Machine-learning estimates, not calculations

Within ML-HSE06, Cl on O's site next to Hf on Al's site in θ-Al2O3 is found to have a stabilization energy of the pair in Cl_O(+1) + Hf_Al(+1) → Cl_O–Hf_Al(+2) of -0.65 eV.
Ti occupying one Hf site with interstitial N as its nearest neighbour in HfZrO4 in Pc (an ordered alloy) was studied in estimated HSE06, where its reaction energy gain for Ti_Hf(+1) + N_i(+3) → Ti_Hf–N_i(+4) equals 1.15 eV.
Within ML-HSE06, a complex of arsenic in place of one silicon atom and sulfur substituting for carbon in 4H-SiC (remark: shallow levels aren't counted) is found to have a ε(+3/+2) referenced to the valence band edge of 1.29 eV.
Al in place of one Zr atom paired with Re replacing a Zr atom in monoclinic ZrO2 was studied in ML-predicted HSE06, where its complex binding energy for total charge -3 equals -0.16 eV.
Within ML-HSE06, a complex of substitutional Ga on the Hf sublattice and substitutional Y on the Hf sublattice in HfSiO4 in I41/amd is found to have a charge-conserving binding energy for Ga_Hf(+1) + Y_Hf(-1) → Ga_Hf–Y_Hf(0) of 0.68 eV.
Within ML-predicted r2SCAN, Ru_int^+2 in InGaAs2 (ordered zinc-blende) is found to have a kinetic barrier to long-range diffusion of 0.87 eV.
Within ML-r2SCAN, W atom at an interstitial site [+4] in garnet Y3Al5O12 is found to have a kinetic barrier to long-range diffusion of 1.59 eV.
A complex of a vacant phosphorus site and a nickel interstitial in 3C-GaP was studied in ML-predicted HSE06, where its binding energy of the pair in charge state -1 equals 1.28 eV.
The Nb_Hf-W_Hf complex in monoclinic HfO2 was studied in surrogate HSE06, where its defect-pair binding energy for Nb_Hf(+1) + W_Hf(+1) → Nb_Hf–W_Hf(+2) equals -0.11 eV.
Within ML-HSE06, a single Cl interstitial paired with Ge substituting for Ga at nearest-neighbour distance in zinc-blende GaAs is found to have a complex binding energy with E_F at the valence band's top of -0.24 eV.
Within ML-predicted HSE06, Al on Mo's site next to interstitial Na in molybdenite (MoS2) in P63/mmc is found to have a complex binding energy, Al_Mo(-3) + Na_i(+1) → Al_Mo–Na_i(-2) of 1.34 eV.
Within ML-predicted HSE06, the Ga_i-O_i pair in beta-Ga2O3 in C2/m is found to have a binding energy of the pair in charge state +3 of 0.46 eV.
The nearest-neighbour configuration of Si at a site normally held by In and Ba substituting for In in bixbyite In2O3 was studied in ML-HSE06 (remark: shallow levels aren't counted), where its E(+2/+1) − E_VBM equals 0.4 eV.
An interstitial Na atom in the first coordination shell of Ta occupying one Ti site in anatase TiO2 was studied in ML-HSE06, where its binding energy (positive if they attract) (Fermi level at the conduction band's bottom) equals -0.14 eV.
Within ML-estimated r2SCAN, interstitial tantalum diffusion in Si2N2O in Cmc21 (orthorhombic, charge +3) is found to have a migration energy of 1.2 eV.
Within ML-r2SCAN, Ta interstitial carrying total charge +2 in silicon is found to have a kinetic barrier to long-range diffusion of 2.27 eV.
P on N's site next to Zr on Al's site in w-AlN was studied in ML-predicted HSE06 (remark: shallow levels aren't counted), where its 0/-1 ionization level above the VBM equals 5.03 eV.
Within ML-HSE06, Ga substituting for Ca and one O atom in place of a host F atom on neighbouring sites in α-CaF2 (remark: shallow levels aren't counted) is found to have a transition level for +1/0 relative to the VBM of 3.07 eV.
A complex of H at a site normally held by C and one Au atom in place of a host C atom at nearest-neighbour separation in diamond (C) was studied in estimated HSE06 (remark: shallow levels aren't counted), where its +1/0 level, VBM-referenced equals 0.3 eV.
Within ML-HSE06, Sn at a site normally held by Si paired with one K atom in an interstitial position at nearest-neighbour distance in α-quartz SiO2 is found to have a binding energy (positive if they attract) (Sn_Si(0) + K_i(-1) → Sn_Si–K_i(-1)) of 3.42 eV.
Within ML-HSE06, an interstitial vanadium atom next to Si at a substitutional site in Ge (germanium) (remark: shallow levels aren't counted) is found to have a transition level above valence band (+2/+1) of 0.2 eV.
Within estimated HSE06, Ga at a site normally held by P next to the Mg-on-In substitution in zinc-blende InP (remark: shallow levels aren't counted) is found to have a position of the +1/0 level above the VBM of 0.43 eV.
Mn in interstitial configuration in the +1 charge state in GeO2 in P3121 (α-quartz) was studied in ML-estimated HSE06, where its rate-limiting migration barrier equals 0.28 eV.
A Si_O substitution paired with an extra, interstitial sodium atom in cubic Y2O3 in Ia-3 was studied in ML-HSE06 (remark: shallow levels aren't counted), where its transition level above valence band (0/-1) equals 3.53 eV.
The C_O–V_O complex, q = -2 in zircon, ZrSiO4 was studied in ML-estimated HSE06, where its migration barrier equals 4 eV.
Within estimated r2SCAN, substitutional La on the Cd sublattice diffusing with a Cd vacancy carrying total charge -1 in CdTe in F-43m (zinc-blende) is found to have an activation energy for migration of 1.42 eV.
Within estimated HSE06, B on Sr's site next to Si on Sr's site in tetragonal SrTiO3 in I4/mcm (remark: shallow levels aren't counted) is found to have a transition level above valence band (+1/-1) of 3.15 eV.
Within surrogate HSE06, interstitial Cl immediately neighbouring substitutional Si on the Ga site in wurtzite GaN is found to have a complex binding energy, Si_Ga(+1) + Cl_i(+1) → Si_Ga–Cl_i(+2) of -0.36 eV.
A complex of substitutional Ta on the Zn sublattice and a Cu_i interstitial in wurtzite ZnO was studied in estimated HSE06, where its fixed-charge binding energy (q = +3) equals -0.84 eV.
Within estimated HSE06, mobile interstitial La, q = +3 in WSe2 (bulk 2H) is found to have an energy barrier for diffusion (excluding formation) of 1.71 eV.
Within surrogate HSE06, the Mg_B-V_B pair in h-BN (remark: shallow levels aren't counted) is found to have a (-1/-2) level measured from the valence band maximum of 3.75 eV.
Within surrogate r2SCAN, migration of interstitial Mo in BAs in F-43m (zinc-blende, charge +1) is found to have a rate-limiting migration barrier of 1.75 eV.